crystal & space group & system & theory & remark & result \\
\hline
AgScV2O7 & C2 & (11-1) surface & ML-DFT (r2SCAN) & - & ionization potential (IP) 6.81 eV \\
R$\bar{3}$m Bi$_{4}$Se$_{3}$(0001) contact on P$\bar{3}$m1 HfS$_{2}$(0001) & - & - & ML-r2SCAN+rVV10 with HSE06 band edges & this method failed a lab check & n-type Schottky barrier 0.23 eV \\
V$_{5}$Si$_{6}$ & Cmmm & - & ML-DFT (r2SCAN) & - & average linear thermal expansivity at room temperature 8.2 ppm/°C \\
Al2Ga4FeCo11 & Cmmm & - & ML-DFT (r2SCAN) & - & bulk modulus B$_{0}$ 189 GPa \\
interface between a-Si$_{0.9}$B$_{0.1}$O$_{0.43}$N$_{1.01}$ and Ga$_{2}$AsSb & - & - & ML-r2SCAN with hybrid band edges & a learned potential made the glass; this method failed a lab check & conduction-band offset ΔE$_{c}$ (Si$_{0.9}$B$_{0.1}$O$_{0.43}$N$_{1.01}$ relative to Ga$_{2}$AsSb) 3.13 eV \\
two-layer LuBr$_{2}$ slab & - & - & ML-r2SCAN+rVV10 & this method failed a lab check & separation work 0.204 J/m^2 \\
K$_{3}$AlNO$_{15}$ & Immm & - & ML-hybrid DFT (HSE06) & - & predicted VBM–CBM gap 1.14 eV \\
interface between a-Si$_{0.6}$Mg$_{0.4}$O$_{1.6}$ and InGaAs$_{2}$ & - & - & ML-r2SCAN with hybrid band edges & a learned potential made the glass; this method failed a lab check & conduction-band offset ΔE$_{c}$ (Si$_{0.6}$Mg$_{0.4}$O$_{1.6}$ relative to InGaAs$_{2}$) 3.91 eV \\
C$_{10}$H$_{10}$O$_{4}$S$_{2}$ & P$\bar{1}$ & S and H on each other's sites, charge: 0 & ML-r2SCAN+rVV10 & - & total energy change on exchanging the positions of two nearby atoms 1.38 eV \\
TiCoB$_{4}$ & Pbam & - & ML-r2SCAN, quasi-harmonic to first order & - & average linear CTE at room temperature (r2SCAN) 6.7 ppm/°C \\
Y2In on BeTe(110) & - & - & ML-DFT (r2SCAN) & - & interfacial energy γ -1.04 J/m^2 \\
a-Si–Al–Zr–O–N (25.2 at.% Si, 9.2 at.% Al, 5.6 at.% Zr, 28.8 at.% O and 31.2 at.% N) & - & - & ML-r2SCAN+rVV10 & a learned potential made the glass & volumetric mass density 3.32 g/cm³ \\
RbTiPo2 & C2/c & - & ML-r2SCAN+rVV10 & - & formation enthalpy -0.80 eV/atom \\
Cu6PS5I & P4122 & - & ML-DFT (r2SCAN) & - & shear modulus 29.4 GPa \\
NdBiBr & P4/nmm & - & ML-r2SCAN+rVV10 & - & formation enthalpy -1.37 eV/atom \\
ZnHfP2 & I-42d & interstitial P & ML-hybrid DFT (HSE06) & further charges may be stable & transition level ε(0/−1) measured from the VBM 1.12 eV \\
KBaBr3 & R-3 & - & ML-r2SCAN+D4 & - & shear modulus 4.63 GPa \\
monolayer BiOCl on Au(110) & - & - & ML-r2SCAN+rVV10 & - & work of separation without relaxation 0.44 J/m^2 \\
BaCaLaAl5O11 & P-1 & - & ML-DFT (r2SCAN) & - & formation enthalpy -3.39 eV/atom \\
KTaO$_{3}$/NaSbO$_{3}$ interface, coherently strained to (001)-oriented KTaO$_{3}$ & - & - & an ML model of a dielectric-dependent hybrid with spin–orbit coupling & this method failed a lab check & valence band offset of KTaO$_{3}$ with respect to NaSbO$_{3}$ 0.35 eV \\
a-GeTeS (atomic ratio Ge:Te:S = 12:29:59) & - & - & ML-r2SCAN+rVV10 & a learned potential made the glass & volumetric mass density 3.62 g/cm³ \\
NaAgSiF6 & P321 & - & ML-DFT (r2SCAN) & without LO-TO splitting & highest phonon wavenumber at q = 0 (without LO–TO splitting) 738 cm⁻¹ \\
Fm$\bar{3}$m LiBr(100) deposited on R$\bar{3}$m Ba$_{3}$V$_{2}$O$_{8}$(0001) & - & - & ML-r2SCAN+rVV10 & this method failed a lab check & interface separation energy 0.45 J/m^2 \\
HfGe/In$_{2}$AsP(001) interface & - & - & ML-r2SCAN with HSE06 band edges & this method failed a lab check & n-type Schottky barrier -0.05 eV \\
Au$_{3}$Re/a-HfO$_{2}$ interface, with 7 interfacial O atoms per nm² & - & - & ML-DFT (r2SCAN) & a learned potential made the glass & ideal work of separation with unrelaxed surfaces 2.65 J/m^2 \\
Bi$_{2}$In$_{4}$Se$_{9}$ & P2$_{1}$/m & Bi and In on each other's sites, charge: 0 & ML-r2SCAN+rVV10 & - & total energy change on exchanging the positions of two nearby atoms 0.78 eV \\
Ba$_{3}$AlF$_{9}$ & Pnma & potassium atom occupying a barium lattice site, in the growth that favours it most & ML-r2SCAN with HSE06 band edges & further charges may be stable & formation energy with the Fermi level at midgap -1.93 eV \\
Ir3Os on amorphous SiO2 & - & - & ML-DFT (r2SCAN) & a learned potential made the glass & ideal work of separation with unrelaxed surfaces 0.61 J/m^2 \\
AuGaTeSe & Cc & - & ML-hybrid DFT (HSE06) & - & predicted VBM–CBM gap 1.58 eV \\
Im$\bar{3}$m Nb(110) contact on R$\bar{3}$m B$_{6}$As(01$\bar{1}$2) & - & - & ML-r2SCAN+rVV10 with HSE06 band edges & this method failed a lab check & n-type Schottky barrier 1.12 eV \\
(221) Ti$_{2}$NbRe surface & Fm$\bar{3}$m & - & ML-DFT (r2SCAN) & - & surface energy per unit area 2.29 J/m^2 \\
BaHf0.75Ti0.25O3/LaScO3 on Sr0.5Pb0.5SnO3(001) & - & - & an ML model of a dielectric-dependent hybrid with spin–orbit coupling & this method failed a lab check & conduction band offset of LaScO$_{3}$ with respect to BaHf$_{0.75}$Ti$_{0.25}$O$_{3}$ 1.85 eV \\